Machine-learning estimates, not calculations

Compound; Symmetry; System; Functional; Remark; Result
monoclinic HfO2; -; I_O-Ta_Hf pair; ML-estimated HSE06; shallow levels aren't counted; -1/-2 level relative to the VBM 5.29 eV
θ-Al2O3; C2/m; F_O-Sb_Al complex; ML-HSE06; shallow levels aren't counted; (+1/-1) level measured from the valence band maximum 5.27 eV
m-ZrO2; -; single Ge atom replacing Zr directly beside substitutional Be on the Zr site; estimated HSE06; shallow levels aren't counted; (-2/-4) level measured from the valence band maximum 4.01 eV
low quartz (SiO2); -; C interstitial paired with an O_i interstitial; ML-predicted HSE06; shallow levels aren't counted; transition level above valence band (0/-1) 5.17 eV